ML-r²SCAN+rVV10 predicts that a-Mo9Se91 (remark: a learned potential made the glass) has an elastic modulus of 14 GPa.
ML-r²SCAN+rVV10 predicts that amorphous Hf52Al48 oxynitride with 14% N (remark: a learned potential made the glass) has an elastic modulus of 161 GPa.
ML-r²SCAN+rVV10 predicts that a-Al0.57Y0.25Si0.18O1.59 (remark: a learned potential made the glass) has an elastic modulus of 117 GPa.
ML-r²SCAN+rVV10 gives amorphous In71Y29 oxide (remark: a learned potential made the glass) an elastic modulus of 108 GPa.
ML-r²SCAN+rVV10 predicts that amorphous Si87N13 at 2.645 g/cm³ (remark: a learned potential made the glass) has an elastic modulus of 141 GPa.
ML-r²SCAN+rVV10 gives a-Zr0.71Te0.25Ge0.04O2 (remark: a learned potential made the glass) an elastic modulus of 98 GPa.
ML-r²SCAN+rVV10 predicts that amorphous H52Ni28Y20 oxynitride with 24% N (remark: a learned potential made the glass) has an elastic modulus of 76 GPa.
ML-r²SCAN+rVV10 gives a-Si0.43Ca0.32Al0.25O1.555 (remark: a learned potential made the glass) an elastic modulus of 78 GPa.
ML-DFT-r2SCAN gives Si13Ta87 metallic glass (remark: a learned potential made the glass; the modulus is about 15% above a fully relaxed glass's) an elastic modulus of 165 GPa.
ML-r²SCAN+rVV10 predicts that a-H46O14Pb27Zn13 (1.870 g/cm3) (remark: a learned potential made the glass) has an elastic modulus of 36 GPa.
ML-r²SCAN+rVV10 predicts that a-MgScTiOxNy (Mg:Sc:Ti = 59:35:6, O:N = 69:31) (remark: a learned potential made the glass) has an elastic modulus of 129 GPa.
ML-r²SCAN+rVV10 predicts that amorphous Zn50Au38In12 oxide (remark: a learned potential made the glass) has an elastic modulus of 74 GPa.
ML-r²SCAN+rVV10 gives a-HfAlOxNy (Hf:Al = 94:6, O:N = 95:5) (remark: a learned potential made the glass) an elastic modulus of 155 GPa.
ML-r²SCAN+rVV10 predicts that amorphous Zn50Ta43La7 oxide (remark: a learned potential made the glass) has an elastic modulus of 92 GPa.
ML-r²SCAN+rVV10 predicts that amorphous Co78Sc22 oxide (remark: a learned potential made the glass) has an elastic modulus of 115 GPa.
ML-DFT-r2SCAN gives Co34Ni11Zr55 metallic glass (remark: a learned potential made the glass; the modulus is about 15% above a fully relaxed glass's) an elastic modulus of 84 GPa.
ML-r²SCAN+rVV10 gives amorphous Y44Si42Al14 oxynitride with 50% N (remark: a learned potential made the glass) an elastic modulus of 135 GPa.
ML-r²SCAN+rVV10 predicts that amorphous Hf78Ta22 oxide (remark: a learned potential made the glass) has an elastic modulus of 140 GPa.
ML-r²SCAN+rVV10 predicts that a-HfLaZrOxNy (Hf:La:Zr = 43:36:21, O:N = 75:25) (remark: a learned potential made the glass) has an elastic modulus of 114 GPa.
ML-r²SCAN+rVV10 gives a-B0.69Na0.31O1.19 (remark: a learned potential made the glass) an elastic modulus of 38 GPa.
ML-DFT-r2SCAN gives B20Co64Ta16 metallic glass (remark: a learned potential made the glass; the modulus is about 15% above a fully relaxed glass's) an elastic modulus of 195 GPa.
ML-r²SCAN+rVV10 predicts that a-B0.64Al0.36O1.5 (remark: a learned potential made the glass) has an elastic modulus of 60 GPa.
ML-DFT-r2SCAN gives amorphous W51Co22B24Hf3 (remark: a learned potential made the glass; the modulus is about 15% above a fully relaxed glass's) an elastic modulus of 247 GPa.
ML-r²SCAN+rVV10 gives a-S31Te57W12 (remark: a learned potential made the glass) an elastic modulus of 21 GPa.